Predictions of a model fitted to DFT for known or invented materials:

ML-r²SCAN run on ScCu/AlSb(001) stack finished: interface energy per unit area = -0.20 J/m^2
ML-r²SCAN run on TiMg₂O₄ (C2/m) finished: ε∞ = 3.78
ML-r2SCAN+rVV10 with HSE06 band edges run on orthorhombic Sn₂S₃(101)/cubic GaAs(110) finished: valence band offset (film relative to the substrate) = -0.23 eV
ML-HSE06+SOC run on Si0.6875Ge0.3125/MgSe on InSb(001) (remark: this method failed a lab check) finished: valence band offset (first layer relative to the second layer) = 1.84 eV
ML-r²SCAN run on Mn₃Be/a-HfO₂ (remark: a learned potential made the glass; this method failed a lab check) finished: effective work function = 3.92 eV
ML-r2SCAN+rVV10 run on SrCl₆F₂ (P1̄) finished: bulk modulus K = 18.4 GPa
ML-HSE06+SOC run on interface of In₀.₁₂₅Al₀.₂₅Ga₀.₆₂₅Sb with CdSe (substrate: Al₀.₃₁₂₅Ga₀.₆₈₇₅Sb(001)) (remark: this method failed a lab check) finished: conduction band offset (second layer relative to the first layer) = -0.84 eV
ML-r²SCAN run on amorphous SiO₂/HfO₂ with a mixed-oxide dipole layer (50% Lu, 50% Be) (remark: a learned potential made the glass; this method failed a lab check; the HfO2 is largely crystalline) finished: threshold voltage shift = -0.139 V
ML-r2SCAN+rVV10 run on 27.1Al₂O₃·23.3Y₂O₃·33.1SiO₂·16.5HfO₂ glass (remark: a learned potential made the glass) finished: gravimetric density = 4.47 g/cc
ML-r²SCAN run on Ru on GaP(110) finished: interface energy per unit area = 1.08 J/m^2
ML-r2SCAN+D4 run on AlLi₃S₂ (P3̄m1), (101̄1)-oriented surface finished: ionization potential = 3.26 eV
ML-r2SCAN+rVV10 run on W₂Si₃ (I4̄m2), (1 1 4)-oriented surface finished: work function = 4.61 eV
an ML model of the study of adsorption in HSE06 (starting from r2SCAN's structures) run on TiFeN₂ (I422), (0 0 1)-oriented surface finished: OH adsorption energy (HSE06) = -0.18 eV
ML-r²SCAN run on Ba₃Ti/a-SiO₂ (remark: a learned potential made the glass; this method failed a lab check) finished: effective work function = 2.82 eV
ML-r2SCAN+rVV10 run on EuNaSe₂ (R3̄m) (remark: without LO-TO splitting) finished: highest phonon wavenumber at q = 0 (without LO–TO splitting) = 192 cm^-1
ML-r²SCAN run on 92.3Al₂O₃·7.7TiO₂ glass (remark: a learned potential made the glass) finished: static relative permittivity εr = 9.0
ML-r2SCAN+rVV10 run on CdZnBa₄Te₆ (Cm) finished: enthalpy of formation = -1.54 eV atom⁻¹
ML-r²SCAN run on TiRh₂Sb (C2/m) finished: enthalpy of formation = -0.67 eV atom⁻¹
ML-r2SCAN with HSE06 band edges run on Ga₇LaO₁₂ (P3̄), Laᵢ center (remark: further charges may be stable) finished: (+/0) donor level above the valence band = 4.81 eV
ML-r2SCAN with HSE06 band edges run on LaH2 on Si(111), with segregated In (remark: this method failed a lab check) finished: electron barrier height = 0.36 eV
ML-r²SCAN run on Pt₂CoV₂ (C2/m) finished: enthalpy of formation = -0.40 eV atom⁻¹
ML-PBEsol run on Pd₂Pt₅ (R3̄m), (0001)-oriented surface finished: work function = 5.57 eV
ML-r2SCAN+rVV10 run on CdGeAsP (I2₁2₁2₁) finished: mean κ_lat at room temperature with no phonon–isotope scattering (r2SCAN phonon BTE) = 8.5 W m-1 K-1
ML-r²SCAN run on amorphous SiO₂/HfO₂ with a mixed-oxide dipole layer (75% Ho, 25% Ge) (remark: a learned potential made the glass; this method failed a lab check; the HfO2 is largely crystalline) finished: threshold voltage shift = -0.285 V
ML-r2SCAN+U run on WCrO₄ (I4₁md), (1 1 0)-oriented surface, from the bulk band edges finished: ionization potential = 6.10 eV
ML-r²SCAN run on KCaPS4 (P21/m), (010) surface finished: surface energy γ = 0.21 J/m^2
ML-optB86b-vdW run on PaNO (Pnma) finished: estimated bandgap = 1.71 eV
ML-r²SCAN run on SrPdGa3 (Cmcm), Pd and Ga on each other's sites, charge: 0 finished: ΔE for site exchange of a nearby atom pair = 0.72 eV
ML-r2SCAN with HSE06's shift run on amorphous Ge34Sb27S39 (remark: a learned potential made the glass; this method failed a lab check) finished: estimated Tauc band gap = 0.59 eV
ML-r2SCAN+rVV10 run on amorphous Sb18Ge20Se62 (remark: a learned potential made the glass) finished: gravimetric density = 4.64 g/cc
ML-r2SCAN+rVV10 run on film of Al(111) on corundum-structured In₂O₃(112̄0) (remark: this method failed a lab check) finished: separation work = 1.92 J/m^2
ML-r²SCAN run on RuSrO₅ (R3̄c) finished: static dielectric constant = 9.7